Estimated by a model fitted to DFT

R-3m Ti8C5(01-15) on Fm-3m Au(111) was studied in estimated r²SCAN+rVV10, where its work of separation per unit area equals 3.23 J/m2.

I4/mcm Cr5B3(101) on Fm-3m KH(110) was studied in estimated r²SCAN+rVV10 (remark: this method failed a lab check: work of separation), where its work of separation per unit area equals 1.34 J/m2.

P6₃/mmc Os(0001) on C2/m TaAs₂(201̄) was studied in estimated r²SCAN+rVV10, where its work of separation per unit area equals 3.3 J/m2.

Within estimated r²SCAN+rVV10, I4/mmm VNi₃(001) on P3̄m1 CaMg₂N₂(101̄1) (remark: this method failed a lab check: work of separation) is found to have a work of separation per unit area of 2.1 J/m2.